Estimates from a network trained on simulations for real and hypothetical materials

We ran ML-r²SCAN on TiGa$_2$Sn$_2$ (P2) and found that its negative of the ratio of the real to the imaginary part of the permittivity at 633 nm is 0.13.